# ML estimates for real and hypothetical materials

Calculations on Sr2CoSe4 (space group P2_1/c) with ML-r2SCAN yield a G-modulus of 18 GPa.

With ML-r2SCAN, we obtain for RbTl(CO3)2 (space group P21/c) a formation energy per atom of -1.4 eV per atom.